Estimates from a network trained on simulations.

## KSrLaZr₂ReO₉ in P3m1, no. 156
ML-r²SCAN+U results
estimated Eg: 1.23 eV

## Ca2ZrSnO6 in R3, (3-1-21) surface
ML-r2SCAN meta-GGA results
IP: 5.31 eV

## RbBS₃ in P2₁/c, no. 14, H interstitial defect (Hᵢ), at the chemical potential limit most favorable to the defect
ML-r²SCAN with HSE06 band edges results
remark: further charges may be stable
formation energy (EF = Eg/2): 1.20 eV

## (La,W)Ox-inserted amorphous SiO₂/HfO₂ at a cation dose of 10.9×10¹⁴ cm⁻² (50% La, 50% W)
ML-r2SCAN meta-GGA results
remark: a learned potential made the glass; this method failed a lab check; the HfO2 is largely crystalline
ΔVT: -0.418 V

## MgV₂O₆ in P2₁/c, no. 14
ML-HSE06, on the structure from r²SCAN+U results
ε∞: 5.20

## silica(001) (I4̄2d)/Ga₃PO₇(112̄0) (R3m)
ML-r²SCAN+rVV10 with HSE06 band edges results
Ev(SiO₂) - Ev(Ga₃PO₇): -0.59 eV

## Ga₂TiGe₂O₈ in P4bm, no. 100
ML-r2SCAN meta-GGA results
mh: 2.95 mₑ

## La₁₄Ga₁₁Ag₁₈Sn₆ in P6̄2m, no. 189
ML-r2SCAN meta-GGA results
ρ(300 K): 113 μΩ cm

## ordered In₁.₂Ga₁.₈AsN₂ in P31c, no. 159
ML-r²SCANh results
static dielectric constant κ: 12.1

## Os(0001) on PbF2(111) (fluorite structure)
ML-r²SCAN+rVV10 results
remark: this method failed a lab check
reversible work per unit area to separate the interface into two free surfaces: 0.90 J/m^2

## Zr₁₀Ir₃Bi₃O₂ (101̄0) surface in P6̄2m, no. 189
ML-r2SCAN meta-GGA results
E_surf: 1.17 J/m^2

## Ti₈Si₂N₃ in C2/m, no. 12
ML-DFT (PBEsol) results
shear modulus μ: 97 GPa

## (Li,Sc)Ox-inserted amorphous SiO₂/HfO₂ at a cation dose of 3.6×10¹⁴ cm⁻² (50% Li, 50% Sc)
ML-r2SCAN meta-GGA results
remark: a learned potential made the glass; this method failed a lab check; the HfO2 is largely crystalline
ΔVT: -0.590 V

## MgNiAuAg in P4mm, no. 99
ML-r2SCAN meta-GGA results
shear modulus μ: 38.0 GPa

## MnPd₄ in I4/m, no. 87
ML-r2SCAN meta-GGA results
bulk modulus: 166 GPa

## crystalline beryllium mononitride gate on a-ZrO₂, with 7 O/nm² at the interface
ML-r2SCAN meta-GGA results
remark: a learned potential made the glass
work of separation with slabs frozen at the interface geometry: 4.17 J/m^2

## Pt₂Ge/boron phosphide (001) contact
ML-r2SCAN meta-GGA results
interface energy per unit area: 0.52 J/m^2

## ZrSiTe₄ in Cmc2₁, no. 36
ML-optB86b-vdW results
estimated Eg: 0.24 eV

## MgSc on amorphous HfSiO4 with 7 O/nm² between them
ML-r2SCAN meta-GGA results
remark: a learned potential made the glass; this method failed a lab check
EWF: 3.62 eV

## Cd(0001) on Si3N4(10−10) (α-silicon nitride structure)
ML-r²SCAN+rVV10 with HSE06 band edges results
Schottky barrier Φn: 3.93 eV

## K₂HgSe₂ in I4/mmm, no. 139
ML-r²SCAN+rVV10, quasi-harmonic to first order results
r2SCAN-calculated average linear thermal expansivity at room temperature: 25.9 ppm/K

## Y4Zr5Zn10Ir10Ru in P3m1, Ir and Y on each other's sites, charge: 0
ML-r2SCAN meta-GGA results
formation energy of a pair of neighbouring anti-site defects: 2.96 eV

## Sn(100) on Ga2O3(11−20) (corundum structure)
ML-r²SCAN+rVV10 results
remark: this method failed a lab check
reversible work per unit area to separate the interface into two free surfaces: 0.64 J/m^2

## bilayer GeBi2S4
ML-r²SCAN+rVV10 results
remark: this method failed a lab check
energy per unit area required to separate the layers: 0.285 J/m^2